At the ML-r²SCAN+rVV10 level, the Ag (100)–monolayer PtS$_2$ interface shows an unrelaxed W$_{sep}$ of 0.91 J/m2.
According to ML-DFT-r2SCAN, Al$_2$O$_{11}$Ra$_3$V$_2$ (#166) has an effective mass of electrons of 6.0 m_e.
At the ML-DFT-HSE06 level, Al$_2$CdS$_4$ (#227) shows an optical permittivity ε$_{opt}$ of 5.60.
According to an ML model of the study of a defect (r²SCAN, against HSE06's band edges, with one trapped carrier's self-interaction removed), the B$_{Ge}$ defect in GeO$_8$W$_2$ (#198) (remark: further charges may be stable) has a defect formation energy (DFE) with E$_F$ at the center of the band gap, under defect-favoring growth conditions of 1.45 eV.
At the ML-r²SCAN+U level, CeYTe3 (Pnma) shows a B$_0$ of 48.1 GPa.
According to ML-r²SCAN with HSE06 band edges, the C$_{N}$ defect in beta-BLi$_3$N$_2$ (remark: further charges may be stable) has a (0/−1) CTL above the VBM of 1.80 eV.
According to ML-DFT-r2SCAN, a (0 1 0) slab of Ac$_2$AgS (#63) has a work function φ of 2.32 eV.
According to ML-DFT-r2SCAN, H$_4$Mg$_3$O (#156) has a total (electronic + ionic) dielectric constant of 6.6.
According to an ML model of a dielectric-dependent hybrid + SOC, Ba$_x$Pb$_{1-x}$SnO$_3$ (x = 0.5)/KNbO$_3$ (substrate: CaZrO$_3$(001)) (remark: this method failed a lab check) has a CBM of KNbO$_3$ relative to Ba$_{0.5}$Pb$_{0.5}$SnO$_3$ of -0.29 eV.
At the ML-DFT-r2SCAN level, ZrSiSnPt (P4/mmm) shows a B$_0$ of 135 GPa.
According to ML-DFT-r2SCAN, crystalline Ta3V on amorphous Al2O3 (remark: a learned potential made the glass) has a rigid work of separation of 3.38 J/m2.
According to ML-DFT-r2SCAN, Li3NiAg3Hg2Cl12 (P4/mmm) has an E$_{form}$ of -1.12 eV per atom.
According to ML-DFT-r2SCAN, Ta$_3$Tc/ZrO$_2$, with 4.5 O/nm² at the interface (remark: a learned potential made the glass) has a rigid work of separation of 3.60 J/m2.
According to ML-DFT-HSE06, interstitial Ge in SnGeS2 (Pmc21) (remark: further charges may be stable) has a (+1/0) CTL above the VBM of 0.90 eV.
At the ML model of a dielectric-dependent hybrid + SOC level, PbHfO$_3$/SrZr$_x$Hf$_{1-x}$O$_3$ (x = 0.5) (substrate: Ba$_{0.5}$Pb$_{0.5}$TiO$_3$(001)) (remark: this method failed a lab check) shows a VBM of PbHfO$_3$ relative to SrZr$_{0.5}$Hf$_{0.5}$O$_3$ of 1.25 eV.
According to ML-r²SCAN+rVV10 with HSE06 band edges, the Li (110)/β-NaFeO2-structured MgSiN$_2$ (100) interface has a Schottky barrier height for electrons of 2.57 eV.
According to ML-r²SCAN+rVV10, the Ru (11$\bar{2}$0)–monolayer PtS$_2$ interface has an unrelaxed W$_{sep}$ of 4.72 J/m2.
At the ML-DFT-r2SCAN level, a (1 0 0) slab of BaCaSi (#62) (from the bulk band edges) shows a VBM depth below vacuum of 1.96 eV.
According to an ML model of a learned potential, a-Y$_{33.2}$La$_{6.8}$O$_{60}$ has a mass density of 4.99 g/cm³.
At the ML-r²SCAN+rVV10 level, KMgF$_3$ (100) on a BaSe$_3$ (001) substrate (remark: this method failed a lab check) shows a work of separation of 0.23 J/m2.
According to ML-r²SCAN with HSE06 band edges, the V$_{Ba}$ defect in Ba$_2$MoO$_6$Zn (#225) (in the growth that favours it most) (remark: further charges may be stable) has a formation energy ΔE$_f$ with the Fermi level at the center of the bandgap of 2.92 eV.
At the ML-r²SCAN+rVV10 level, Al(111) on Ti2N(110) (anti-rutile structure) (remark: this method failed a lab check) shows a work of separation of 2.97 J/m2.
At the ML-DFT-r2SCAN level, crystalline Ru$_3$Zr/Al$_2$O$_3$, with 2 O/nm² at the interface (remark: a learned potential made the glass; this method failed a lab check) shows an effective gate work function φ$_m$,eff of 4.33 eV.
At the ML-r²SCAN+rVV10 level, AsSnSr (#26) shows an estimated bandgap energy of 0.00 eV.
According to ML-r²SCAN+rVV10, Cu$_2$NbRbTe$_4$ (#40) (remark: without LO-TO splitting) has an ω$_{max}$(Γ) of 267 cm-1.
At the ML-r²SCAN with HSE06 band edges level, Y on AlN(10-10) (remark: this method failed a lab check) shows a Schottky barrier height for electrons of 2.31 eV.
According to ML-r²SCAN on a learned potential's paths, V$_{O}$ migration in OSr (#225) (ion charge: -2, path: the easiest) has a migration energy of 1.65 eV.
According to ML-r²SCAN+rVV10, a-Si–B–Nb–O–N (26.4 at.% Si, 9.2 at.% B, 4.4 at.% Nb, 25.2 at.% O and 34.8 at.% N) (remark: a learned potential made the glass) has a mass density of 2.99 g/cm³.
According to ML-DFT-r2SCAN, amorphous Sn64In23Si13 oxide (remark: a learned potential made the glass) has a static dielectric constant of 13.6.
At the ML-r²SCAN+rVV10 level, Ru(0001) on MgO(110) (rock salt structure) (remark: this method failed a lab check) shows a work of separation of 2.16 J/m2.
At the ML-r²SCAN+rVV10 level, AlBS$_4$Zn (#2) shows an E$_{form}$ of -0.85 eV per atom.
At the ML-r²SCAN+rVV10 with HSE06 band edges level, a film of Mg (10$\bar{1}$1) on CaZnF$_4$ (112) (remark: this method failed a lab check) shows a Schottky barrier height for electrons of 0.98 eV.